# Values estimated by a neural network for known or invented materials

formula & space group & case & theory & remark & result \\
\hline
Sr3Al2As4 & C2/c & interstitial H & an ML model of the study of a defect (r2SCAN+rVV10, against HSE06's band edges) & further charges may be stable & defect formation enthalpy at mid-gap EF under the growth conditions most favourable to the defect 1.03 eV \\
monoclinic Al2 O9 Y4 & P2_1/c & yttrium on the aluminum site (YAl), in the growth that favours it most & ML-r2SCAN with HSE06 band edges & further charges may be stable & defect formation energy at mid-gap 1.67 eV \\
Li2W2O7 & P-1 & Zn on Li's site, in the growth that favours it most & ML-r2SCAN with HSE06 band edges & further charges may be stable & defect formation energy at mid-gap -0.36 eV \\
trigonal N4 Ti3 & P31c & titanium on the nitrogen site (TiN), in the growth that favours it most & ML-r2SCAN with HSE06 band edges & further charges may be stable & defect formation energy at mid-gap 2.66 eV \\
orthorhombic O2 Si1 & C222_1 & silicon self-interstitial (Si_i), in the growth that favours it most & ML-r2SCAN with HSE06 band edges & further charges may be stable & defect formation energy at mid-gap 4.49 eV \\
monoclinic Mo2 O9 Zn3 & P2_1/m & hydrogen in an interstitial position (H_i) & an ML model of the study of a defect (r2SCAN, against HSE06's band edges) & further charges may be stable & defect formation enthalpy at mid-gap EF under the growth conditions most favourable to the defect 0.54 eV \\
monoclinic Fe1 P1 Te1 & P2_1/c & fluorine substituting for tellurium (FTe), in the growth that favours it most & ML-r2SCAN with HSE06 band edges & further charges may be stable & defect formation energy at mid-gap 2.63 eV \\
monoclinic Ge1 O5 Sn3 & P2_1 & cobalt in an interstitial position (Co_i) & an ML model of the study of a defect (r2SCAN, against HSE06's band edges) & further charges may be stable & defect formation enthalpy at mid-gap EF under the growth conditions most favourable to the defect 1.81 eV \\
trigonal As2 La1 Li3 & P-3m1 & lanthanum on the lithium site (LaLi), in the growth that favours it most & ML-r2SCAN with HSE06 band edges & further charges may be stable & defect formation energy at mid-gap 0.80 eV \\
monoclinic As2 O7 Zn2 & C2/c & terbium substituting for zinc (TbZn), in the growth that favours it most & ML-r2SCAN with HSE06 band edges & further charges may be stable & defect formation energy at mid-gap 0.75 eV \\
rhombohedral S2 Sn1 & R-3m & aluminum substituting for tin (AlSn), in the growth that favours it most & ML-r2SCAN+rVV10 with HSE06 band edges & further charges may be stable & defect formation energy at mid-gap 0.85 eV \\
mazorite (Ba3(PO4)2) & - & barium vacancy defect (VBa), in the growth that favours it most & ML-r2SCAN with HSE06 band edges & further charges may be stable & defect formation energy at mid-gap -1.40 eV \\
orthorhombic Ge5 Mn2 Pd1 S2 Se8 & Cmcm & palladium on the germanium site (PdGe), in the growth that favours it most & ML-r2SCAN+rVV10 with HSE06 band edges & further charges may be stable & defect formation energy at mid-gap 1.15 eV \\
CaNiO3 & P63/mmc & interstitial O, in the growth that favours it most & ML-r2SCAN with HSE06 band edges & further charges may be stable & defect formation energy at mid-gap 2.31 eV \\
Rb2CrS2 & Immm & Ga on Cr's site, in the growth that favours it most & ML-r2SCAN+rVV10 with HSE06 band edges & further charges may be stable & defect formation energy at mid-gap 1.05 eV \\
Sr3PbSe2S2 & P4/mmm & Cu on Pb's site, in the growth that favours it most & ML-r2SCAN+rVV10 with HSE06 band edges & further charges may be stable & defect formation energy at mid-gap 0.35 eV \\